A fitted model's guesses for materials that may not exist (not calculations):

ML-DD-RSH-CAM predicts that Rb₄Ni₃Ir₁₂P₈ [Pm3̄n] has a predicted band-gap energy of 0.28 eV.
ML-HSE06 hybrid DFT predicts that Sr₄Mn₂TeF₁₆ [P1] has a predicted band-gap energy of 3.16 eV.
ML-HSE06 hybrid DFT gives RhAlWO₆ [R3m] a predicted band-gap energy of 2.57 eV.
ML-HSE06 hybrid DFT gives Al2RhSe5 [Pnc2] a predicted band-gap energy of 0.05 eV.
ML-HSE06 hybrid DFT gives Ti2SnO6 [Pca21] a predicted band-gap energy of 4.03 eV.
ML-HSE06 hybrid DFT gives GaPHF [P3̄m1] a predicted band-gap energy of 2.78 eV.
ML-HSE06 hybrid DFT gives Mg₂Zr₅N₈ [F222] a predicted band-gap energy of 1.62 eV.
ML-HSE06 hybrid DFT gives LiCd₂InSe₄ [Pmn2₁] a predicted band-gap energy of 2.09 eV.
ML-HSE06 hybrid DFT predicts that CsAg₃I₄ [I4̄2m] has a predicted band-gap energy of 2.82 eV.
ML-HSE06 hybrid DFT gives BaCu₂BS₄ [I4̄2m] a predicted band-gap energy of 0.00 eV.
ML-HSE06 hybrid DFT gives Ti₃IrSe₄S₄ [I4/mmm] a predicted band-gap energy of 0.00 eV.
ML-HSE06 hybrid DFT gives CdGeI₄ [C2/m] a predicted band-gap energy of 2.58 eV.
ML-HSE06 hybrid DFT gives TeAsS [Pnma] a predicted band-gap energy of 0.34 eV.
ML-HSE06 hybrid DFT gives Ca2AcScS4 [P2/m] a predicted band-gap energy of 0.00 eV.
ML-HSE06 hybrid DFT predicts that CuIn₂Se₃I [P1] has a predicted band-gap energy of 1.53 eV.
ML-HSE06 hybrid DFT predicts that CeCI [P3̄m1] has a predicted band-gap energy of 0.00 eV.
ML-HSE06 hybrid DFT gives K₄Ti₅O₁₂ [P3̄] a predicted band-gap energy of 4.40 eV.
ML-HSE06 hybrid DFT predicts that Pb₅Ir₃O₁₄ [R3̄m] has a predicted band-gap energy of 0.00 eV.
ML-HSE06 hybrid DFT predicts that LiCu₃BeGe₂SeS₆ [Cc] has a predicted band-gap energy of 1.97 eV.
ML-HSE06 hybrid DFT gives Ba2BiCoO5 [P-1] a predicted band-gap energy of 2.79 eV.
ML-HSE06 hybrid DFT gives Mg5Se4S [R3m] a predicted band-gap energy of 3.53 eV.
ML-HSE06+D3 predicts that CsCdInAs₂ [Pnma] has a predicted band-gap energy of 0.60 eV.
ML-GW (G0W0@r2SCAN) gives ordered Mg₀.₅Zn₀.₅Se [R3m] a predicted band-gap energy of 3.31 eV.
ML-HSE06 hybrid DFT predicts that Na₂Cu₂PtS₄ [C2/m] has a predicted band-gap energy of 0.39 eV.